{"compound": "LiEu₂Al", "space_group": "P4/mmm, no. 123", "method": "ML-r²SCAN", "elastic constant (C13) [GPa]": 18}